Estimated by a model fitted to DFT

formula  functional  remark  work of separation [J/m²]
Pm-3m ZrRu(110) on Fm-3m Rb2O(111)  ML-predicted r²SCAN+rVV10  this method failed a lab check: work of separation  0.52
I4/mmm SrGa4(112) on Pnma NiSi(111)  ML-predicted r²SCAN+rVV10  -  2.23
I41/a ZrGeO4(112) on Fm-3m KBr(100)  ML-predicted r²SCAN+rVV10  -  0.45
film of Pnma LaYO$_{3}$(110) on F$\bar{4}$3m InP(110)  ML-predicted r²SCAN+rVV10  -  0.9
film of P$\bar{6}$m2 ZrTe(10$\bar{1}$0) on P4$_{2}$/mmc PtS(110)  ML-predicted r²SCAN+rVV10  this method failed a lab check: work of separation  0.76
Cmcm Zr3AlN(001) on Im-3m Na(111)  ML-predicted r²SCAN+rVV10  -  1.13
P-3m1 Ti2O(10-10) on Fm-3m ScSb(100)  ML-predicted r²SCAN+rVV10  -  2.76
film of Fm$\bar{3}$m Au(111) on Fd$\bar{3}$m ZrW$_{2}$(110)  ML-predicted r²SCAN+rVV10  -  4.23
film of Cmcm NiB(010) on Fm$\bar{3}$m Cu(110)  ML-predicted r²SCAN+rVV10  -  2.99
film of I4/mmm In(001) on P6$_{3}$/mmc Os(0001)  ML-predicted r²SCAN+rVV10  -  2.88
film of P6$_{3}$mc GaN(11$\bar{2}$0) on I4/mmm Ba$_{4}$Sb$_{2}$O(001)  ML-predicted r²SCAN+rVV10  -  0.98
film of P6$_{3}$/mmc Nb$_{2}$GaC(0001) on P4$_{2}$/mnm IrO$_{2}$(110)  ML-predicted r²SCAN+rVV10  -  5
Zr(0001)/LiGaO$_{2}$(010) interface  ML-predicted r²SCAN+rVV10  this method failed a lab check: a work of adhesion's change between two substrates  3.38
Fd-3m LaRu2(100) on Pnma TiSi(001)  ML-predicted r²SCAN+rVV10  -  3.66
film of Fm$\bar{3}$m Cu(100) on I$\bar{4}$3d Bi$_{4}$Si$_{3}$O$_{12}$(110)  ML-predicted r²SCAN+rVV10  this method failed a lab check: work of separation  0.91
film of Fm$\bar{3}$m HoTe(100) on P4$_{2}$/mnm CrO$_{2}$(110)  ML-predicted r²SCAN+rVV10  -  2.71